# Output of a DFT surrogate for materials that may not exist (not first-principles results)

ML-r²SCAN+rVV10 with HSE06 band edges gives monolayer BiOI on Sn(101) (remark: this method failed a lab check) an electron barrier of -0.37 eV.
ML-r2SCAN gives an ErAs/ZnO (0001) Schottky junction an interface energy of -2.00 J/m².
ML-r²SCAN and r²SCAN+rVV10 predicts that tetragonal SrTe2S2 (space group I41/amd) has an electronic permittivity of 8.3.
ML-r2SCAN predicts that tetragonal Sr3Mg14Al3In (space group P42/mnm) has an estimated band gap of 0.00 eV.
ML-r2SCAN predicts that a (01-12) slab of rhombohedral V3N2 (space group R-3c) has a work function of 3.44 eV.
ML-HSE06 predicts that monoclinic C15H10N2S (space group Cc) has an electronic permittivity of 3.25.
ML-r²SCAN+rVV10 gives AgGa5Se8 (space group C2) a formation energy of -0.63 eV per atom.
ML-HSE06 predicts that C6H10Se2 (space group P21/c) has an estimated band gap of 4.17 eV.
ML-r²SCAN+rVV10 with HSE06 band edges predicts that monolayer arsenene on Ni(111) (remark: this method failed a lab check) has an electron barrier of 0.86 eV.
ML-HSE06 + spin-orbit coupling predicts that Hg0.125Zn0.5625Cd0.3125Se0.4375Te0.5625/Hg0.0625Cd0.9375S0.25Se0.75 on In0.25Al0.75As(001) (remark: this method failed a lab check) has a hole barrier from the first layer into the second of 0.79 eV.
ML-r²SCAN+rVV10 gives Im-3m Fe(110) on R-3m RbTmS2(10-14) (remark: this method failed a lab check) a work of separation of 1.20 J/m².
ML-r²SCAN with HSE06 band edges gives O on As's site in Ta29AsN50 (space group Cm) (remark: further charges may be stable) a transition level above valence band (+1/0) of 1.17 eV.
ML-r2SCAN gives stillwellite-type calcium borophosphate an estimated band gap of 6.45 eV.
ML-r²SCAN with HSE06 band edges gives a Li-on-S substitution in triclinic C11H14BrNO3S (space group P-1) (remark: further charges may be stable) a transition level above valence band (0/-1) of 2.46 eV.
ML-r2SCAN gives amorphous SiO2-SrO-Sc2O3 (molar ratio 44.8:40.2:14.9) (remark: a learned potential made the glass) a formation energy of -3.30 eV/atom.
ML-HSE06 + spin-orbit coupling gives In0.1875Ga0.8125As0.3125Sb0.6875/In0.9375Al0.0625As0.875Sb0.125 on AlSb(001) (remark: this method failed a lab check) an electron barrier from the first layer into the second of -0.37 eV.